Properties predicted by machine learning for known or invented materials.

With ML-hybrid DFT (HSE06), we obtain for LiZnCoF6 [No. 123] a predicted electronic band gap of 3.87 eV.
Calculations on interstitial Pd in K2PdO2 [Cc] with ML-r2SCAN with HSE06 band edges (remark: further charges may be stable) yield a transition level ε(+/0) measured from the VBM of 1.29 eV.
Calculations on W2Al [No. 69] with ML-DFT (r2SCAN) yield an incompressibility of 242 GPa.
Calculations on amorphous Ta65Si22Co13 oxide with ML-r2SCAN+rVV10 (remark: a learned potential made the glass) yield a ρ of 6.21 g/cm^3.
With ML-r2SCAN+U, we obtain for SrIn14O8 [Pban] an incompressibility of 45.4 GPa.
Calculations on single-layer WS2/Ti2CCl2 with ML-r2SCAN+rVV10 yield an unrelaxed work of separation W_sep of 0.30 J m-2.
Calculations on V_{O} migration in BaSnRuO5 [No. 187] (ion charge: -2, path: the easiest) with ML-HSE06 on a learned potential's paths yield an Em of 1.13 eV.
With an ML model of a dielectric-dependent hybrid with spin–orbit coupling, we obtain for a NaTaO3/YScO3 heterostructure grown on LaGaO3(001) (remark: this method failed a lab check) a valence band offset of NaTaO3 with respect to YScO3 of -0.30 eV.
Calculations on ZnCdIn2Sb2Se2 [No. 160] with ML-r2SCAN+rVV10 yield a mh of 0.33 mₑ.
With an ML model of the study of a defect (r2SCAN, against HSE06's band edges, with one trapped carrier's self-interaction removed), we obtain for the S_{i} defect in α-magnesium orthogermanate (remark: further charges may be stable) a defect formation energy E_f (EF at midgap, most favorable chemical potentials) of 4.42 eV.
Calculations on S on In's site in Na2In2SeS3 [C2] with ML-r2SCAN with HSE06 band edges (remark: further charges may be stable) yield an acceptor ionization energy (0/−) of 1.45 eV.
With ML-r2SCAN with HSE06 band edges, we obtain for Nb3Ga2/GaN(000-1) (remark: this method failed a lab check) an n-type Schottky barrier height of 1.06 eV.
With ML-DFT (r2SCAN), we obtain for Re/InGaAs2(110) a specific interface energy γi of 1.42 J m-2.
Calculations on Zr2InBi2F [No. 132] with ML-r2SCAN+rVV10 yield a predicted electronic band gap of 0.00 eV.
With ML-DFT (r2SCAN), we obtain for the (210) surface of Nb3Ti [P222] a work function of 4.12 eV.
With ML-DFT-PBEsol, we obtain for Pd2Re3Al [No. 194] a shear modulus of 98 GPa.
Calculations on Ba2SrTa2FeO9 [Pm] with ML-r2SCAN+U, with HSE06's ε∞ yield a static k value of 39.1.
Calculations on single-layer HfSe2/Cd(0001) with ML-r2SCAN+rVV10 yield an unrelaxed work of separation W_sep of 0.52 J m-2.
Calculations on GaP3N6 [No. 96] with ML-hybrid DFT (HSE06) yield a predicted electronic band gap of 4.87 eV.
With ML-DFT (r2SCAN), we obtain for indium dihydride(331) surface [No. 225] a work function of 3.97 eV.
With ML-DFT (r2SCAN), we obtain for BaYAu [P4/nmm] a shear modulus of 10.0 GPa.
Calculations on melt-quenched amorphous 48.2La2O3·15.8Nb2O5·24.6SiO2·11.4Bi2O3 with ML-r2SCAN+rVV10 (remark: a learned potential made the glass) yield an E_form of -3.24 eV per atom.
With ML-DFT (r2SCAN), we obtain for magnesium metaborate(001) surface [No. 60] an ionisation energy of 6.94 eV.
With ML-DFT (r2SCAN), we obtain for AcGaO3 [No. 221] an E_form of -2.98 eV per atom.
Calculations on Ga in Au at 800 K with ML-DFT (r2SCAN) yield a Gibbs energy of GB segregation of -0.29 eV.
Calculations on YMnN3 [No. 12] with ML-DFT (r2SCAN) yield a CBM effective mass of 2.01 mₑ.
With ML-DFT (r2SCAN), we obtain for Ta3Tc on ZrO2 (remark: a learned potential made the glass) an unrelaxed work of separation of 3.57 J m-2.
With an ML model of a learned potential, we obtain for melt-quenched amorphous 31.1Ta2O5·51.9SiO2·17Y2O3 a ρ of 5.20 g/cm^3.
With ML-RPBE, we obtain for the (10-1) surface of Pd5As3 [P21/m] an E_ads(N) from RPBE of 1.48 eV.
With ML-DFT (r2SCAN), we obtain for InNi6Ir [No. 123] a plasma energy of 4.40 eV.
Calculations on the Br_{S} defect in barium disulfide [No. 15] with ML-r2SCAN+rVV10 with HSE06 band edges (remark: further charges may be stable) yield a transition level ε(+/0) measured from the VBM of 1.51 eV.
Calculations on the (10-1) surface of Ni2Nb2O7 [P21/c] (from the bulk band edges) with ML-hybrid DFT (HSE06) yield an ionisation energy of 8.01 eV.